Approximate values from a learned model (not calculations).

Compound, Space group, System, Method, Remark, Transition level ε(0/-) measured from the VBM [eV]
Hg2Be9Te9, P-1, Be vacancy, ML-r²SCAN with HSE06 band edges, further charges may be stable, 0.14
K2CdGe2O6, C2221, Ge vacancy, ML-HSE06, further charges may be stable, 2.60
Zn3SeS2, No. 43, S_Se defect, ML-DD-RSH-CAM, further charges may be stable, 3.27
chalcopyrite CdSiSb2, -, Ni_Cd defect, ML-HSE06, further charges may be stable, 0.35
Ba3TiF10, No. 63, O_F defect, ML-HSE06, further charges may be stable, 3.36
Na2GdYSe4, R-3m, Na on Se's site, ML-r²SCAN+rVV10 with HSE06 band edges, further charges may be stable, 2.65
BiZrRuO6, No. 2, W_Zr defect, ML-HSE06, further charges may be stable, 1.92
SrGeN2, No. 61, B_Ge defect, ML-HSE06, further charges may be stable, 0.85
AgCuCdSnTe4, No. 82, V_Cu defect, ML-HSE06, further charges may be stable, 0.04
CdGaPS, No. 160, Li_Cd defect, ML-r²SCAN with HSE06 band edges, further charges may be stable, 0.28
Mg2GaPN4, No. 82, V_N defect, ML-DD-RSH-CAM, further charges may be stable, 4.10
Bi(N3)3, No. 5, Pb_Bi defect, ML-HSE06, further charges may be stable, 0.75
InAl2P3, No. 9, Mg_In defect, ML-r²SCAN with HSE06 band edges, further charges may be stable, 0.08
La3Mo4O16F, No. 2, Eu_La defect, ML-DD-RSH-CAM, further charges may be stable, 4.58
YHf3N5, No. 146, Cu_Y defect, ML-r2SCAN, further charges may be stable, 0.57
K3NaZnP14, No. 1, As_P defect, ML-r²SCAN with HSE06 band edges, further charges may be stable, 2.25